Estimates, from a fitted model

# ML-estimated band gap E_g [eV]; ML-estimated bulk modulus [GPa]; ML-estimated enthalpy of formation ΔH_f [eV/atom]; ML-estimated thermal conductivity [W/(m K)]
Sb0.46Bi0.54SeI 1.40, 22.9, -0.32, 0.61
RbLaSn3GeSe10 1.63, 24.2, -0.80, 0.455
Na2Sr0.97Eu0.03SnS4 3.03, 31.7, -1.38, 1.40
Sr2MgP2 1.89, 47.4, -1.18, 2.09
LaSe1.95O0.05 1.15, 68, -1.97, 1.26
K6SrSnO6 3.47, 43.6, -1.89, 1.20
CeGaTeO6 3.00, 141, -2.33, 4.77
RbEuF3 (Pnma, #62) 3.06, 39.1, -3.61, 1.71
AsP0.92Si0.08Pt 0.58, 210, -0.65, 13.6
Ta0.23Hf0.77N0.5O1.5 2.87, 211, -3.06, 2.76
Br7Cs2HgNaSc 3.08, 17.2, -1.77, 0.321
B0.92Cl0.08 2.87, 155, -0.28, 29.7
Gd3Sc4Bi3Mo6O33 2.96, 117, -2.62, 1.70
Ga0.87Sb1.13Se0.015 0.59, 53, -0.18, 4.14
PtGeS 1.15, 171, -0.69, 9.8
Ho4GaSb0.94P0.06S9 2.21, 68, -1.72, 0.84
KInP2S6 2.82, 20.4, -0.70, 1.19
GaCo(BiO3)2 2.00, 91, -1.48, 1.94
Rb5Si2TeNO8 4.03, 38.0, -2.17, 0.70
Na6InAlSb2S11 2.46, 24.6, -0.98, 0.73
FeAgS1.42Se0.58 0.59, 52, -0.37, 2.49
Al0.78Mn0.22N 3.22, 187, -1.37, 19.4
Ba2MnAg1.86Se2S1.5O0.5 1.40, 51, -1.45, 0.78
NaEuF3 3.32, 53, -3.65, 2.29
GeP2S6 2.78, 14.3, -0.33, 2.84
Rb2SrGeTe4 1.49, 16.7, -1.02, 0.66
Na2Si0.1Ge1.9Se5 (Pna21, #33) 2.38, 20.2, -0.70, 0.84
LiNdTe2 1.63, 33.4, -1.49, 1.37
Dy3TeP2Cl23 3.33, 13.7, -1.46, 0.69
Ga1.99Hf0.01O3 4.97, 186, -2.28, 12.3
Sr4EuY3O10 (Cm, #8) 3.67, 108, -3.52, 2.08
KGa5N6 2.89, 157, -0.59, 13.5